compound, space group, functional, spectral reflectance R(λ) at 633 nm [%]
Co₆IrGa₂, P6̄2m, ML-r2SCAN, 62.3
BaNd₃Sb₆, C2/m, ML-r²SCAN+rVV10, 44.3
TiIn₄Ge₅, P4/mmm, ML-r2SCAN, 73.6
Ba₃Cu₂Zr₉, Immm, ML-r2SCAN, 56.5
Ni6BAl5, Cmmm, ML-r2SCAN, 38.6
La₂Nb₃₂Ag₂B₃₂C₃, Cm, ML-r2SCAN, 53.2
TiAlIr₂, P6₃cm, ML-r2SCAN, 51.0
ScFe₄Ga₆, I4̄2m, ML-r2SCAN, 53.3
Sr₂GaSb₆, Amm2, ML-r2SCAN, 54.3
Zr₄Ti₃W₂C₇, P2₁, ML-r2SCAN, 47.8
Ba₃Sr₃AlPt₆Au, C2/m, ML-r2SCAN, 43.6
MgSc9In2, P41212, ML-r2SCAN, 56.4
Y₃Ge₄, Immm, ML-r2SCAN, 49.0
KSrRh₃PtBi₄, P4/nmm, ML-r²SCAN+rVV10, 50.4
ScMg14Zn, P4/mmm, ML-r2SCAN, 83.9
Sr₆YAg₂, P6̄2m, ML-r2SCAN, 65.8
TaRh3Ge3, P1, ML-r2SCAN, 52.0
Ca₂Pt₃Be₂, C2/m, ML-r2SCAN, 54.3
Nb₃Ni₂PtIn₃, P6̄2m, ML-r2SCAN, 55.5
YAlRh, P4/nmm, ML-r2SCAN, 55.5
Nb₁₄WTe, Cmmm, ML-r2SCAN, 61.0
CrCo₂AlW, P4/mmm, ML-r2SCAN, 57.1
Dy3Ni2Ga4, C2/m, ML-r2SCAN, 55.9
YCa₂, P6/mmm, ML-r2SCAN, 63.7